Estimated by a model fitted to DFT

1. A-type La2O3, tellurium-hafnium pair (Te_O–Hf_La): ML-HSE complex binding energy (Hf_La^+1 + Te_O^0 -> (Hf_La–Te_O)^+1, positive if bound) 0.91 eV
2. 4H-SiC (space group P63mc), B on C's site next to F on C's site: ML-predicted HSE complex binding energy (B_C^-1 + F_C^+3 -> (B_C–F_C)^+2, positive if bound) 1.59 eV
3. zincblende GaAs (space group F-43m, no. 216), indium-beryllium pair (In_Ga–Be_Ga): estimated HSE complex binding energy (Be_Ga^-1 + In_Ga^0 -> (Be_Ga–In_Ga)^-1, positive if bound) 0.02 eV
4. wurtzite AlN, vacancy-phosphorus pair (V_N–P_N): ML-estimated HSE complex binding energy (n-type limit, EF = Ec, positive if bound) 0.92 eV
5. rutile SnO2 (space group P42/mnm), Mo on Sn's site next to Y on Sn's site: ML-estimated HSE complex binding energy (n-type limit, EF = Ec, positive if bound) 0.56 eV
6. InGaZnO4 (space group P2/m), Ca on In's site next to Fe on Ga's site, an ordered alloy: ML-predicted HSE complex binding energy (EF = Ev + Eg/2, positive if bound) 0.02 eV
7. β-Ga2O3 (space group C2/m), Lu on Ga's site next to Zr on Ga's site: surrogate HSE complex binding energy (neutral pair from neutral constituents, positive if bound) 0.06 eV
8. α-quartz SiO2, hydrogen-arsenic pair (H_i–As_O): ML-HSE complex binding energy (neutral pair from neutral constituents, positive if bound) 4.63 eV
9. θ-Al2O3, manganese-phosphorus pair (Mn_i–P_Al): estimated HSE complex binding energy (EF = Ev + Eg/2, positive if bound) -0.36 eV
10. zinc-blende SiGe (space group F-43m), Al on Ge's site next to O on Ge's site, an ordered alloy: ML-HSE complex binding energy (Al_Ge^-1 + O_Ge^+1 -> (Al_Ge–O_Ge)^0, positive if bound) 0.7 eV
11. tetragonal SrTiO3 (space group I4/mcm, no. 140), hafnium-gallium pair (Hf_Sr–Ga_Sr): surrogate HSE complex binding energy (Ga_Sr^-1 + Hf_Sr^+1 -> (Ga_Sr–Hf_Sr)^0, positive if bound) 0.13 eV
12. wurtzite ZnO (space group P63mc), complex formed by a Co interstitial and B substituting for Zn: ML-estimated HSE complex binding energy (p-type limit, EF = Ev, positive if bound) -0.44 eV
13. ordered Hf0.5Zr0.5O2 (space group Pc, no. 7), fluorine-barium pair (F_O–Ba_Zr), an ordered alloy: surrogate HSE complex binding energy (neutral pair from neutral constituents, positive if bound) 4.29 eV
14. hexagonal GeO2, sodium-gallium pair (Na_Ge–Ga_Ge): surrogate HSE complex binding energy (Ga_Ge^-1 + Na_Ge^+1 -> (Ga_Ge–Na_Ge)^0, positive if bound) 1.71 eV
15. baddeleyite-type HfO2, tantalum-scandium pair (Ta_Hf–Sc_Hf): ML-HSE complex binding energy (neutral pair from neutral constituents, positive if bound) 4.29 eV
16. MgO (space group Fm-3m), Cd on Mg's site next to interstitial N: estimated HSE complex binding energy (Cd_Mg^+1 + N_i^+2 -> (Cd_Mg–N_i)^+3, positive if bound) -0.24 eV
17. wurtzite GaN (space group P63mc), vacancy of N next to interstitial Ga: estimated HSE complex binding energy (V_N^-1 + Ga_i^+1 + e⁻ -> (V_N–Ga_i)^-1, positive if bound) 3.41 eV
18. alpha-SnO, nitrogen-magnesium pair (N_i–Mg_Sn): estimated HSE complex binding energy (Mg_Sn^0 + N_i^-1 -> (Mg_Sn–N_i)^-1, positive if bound) 0.91 eV
19. tungstenite (WS2) (space group P63/mmc, no. 194), zinc-titanium pair (Zn_W–Ti_W): ML-estimated HSE complex binding energy (n-type limit, EF = Ec, positive if bound) -1.91 eV
20. ZrSiO4 (space group I41/amd, no. 141), vacancy-molybdenum pair (V_Zr–Mo_Si): ML-estimated HSE complex binding energy (p-type limit, EF = Ev, positive if bound) -0.08 eV
21. zinc-blende ZnSe (space group F-43m), In on Zn's site next to a vacancy of Zn: estimated HSE complex binding energy (In_Zn^+1 + V_Zn^-1 -> (In_Zn–V_Zn)^0, positive if bound) 0.57 eV
22. bromellite (BeO), oxygen-titanium pair (O_i–Ti_Be): surrogate HSE complex binding energy (n-type limit, EF = Ec, positive if bound) 0.45 eV
23. zincblende CdTe (space group F-43m, no. 216), bromine-arsenic pair (Br_Te–As_Te): estimated HSE complex binding energy (n-type limit, EF = Ec, positive if bound) 0.38 eV
24. anatase TiO2, strontium-calcium pair (Sr_Ti–Ca_Ti): ML-estimated HSE complex binding energy (neutral pair from neutral constituents, positive if bound) 0.69 eV
25. BN (space group F-43m, no. 216), yttrium-tungsten pair (Y_B–W_B): ML-HSE complex binding energy (p-type limit, EF = Ev, positive if bound) 0.12 eV
26. CaF2 (space group Fm-3m), Mg on Ca's site next to interstitial Cl: ML-estimated HSE complex binding energy (n-type limit, EF = Ec, positive if bound) 0.35 eV
27. cubic InP (space group F-43m, no. 216), molybdenum-calcium pair (Mo_In–Ca_In): ML-estimated HSE complex binding energy (neutral pair from neutral constituents, positive if bound) 1.49 eV
28. monoclinic ZrO2, copper-carbon pair (Cu_i–C_Zr): surrogate HSE complex binding energy (C_Zr^+1 + Cu_i^+2 -> (C_Zr–Cu_i)^+3, positive if bound) 1.31 eV
29. ceria (CeO2), tin-gallium pair (Sn_Ce–Ga_Ce): estimated HSE complex binding energy (neutral pair from neutral constituents, positive if bound) 0.41 eV
30. C (space group Fd-3m, no. 227), cobalt-phosphorus pair (Co_i–P_C): estimated HSE complex binding energy (P_C^+1 + Co_i^0 -> (P_C–Co_i)^+1, positive if bound) 0.05 eV
31. zincblende GaP (space group F-43m, no. 216), hydrogen-copper pair (H_i–Cu_i): ML-predicted HSE complex binding energy (Cu_i^+1 + H_i^+1 -> (Cu_i–H_i)^+2, positive if bound) -0.16 eV
32. cubic BAs, oxygen-potassium pair (O_As–K_B): surrogate HSE complex binding energy (K_B^0 + O_As^0 -> (K_B–O_As)^0, positive if bound) 3.02 eV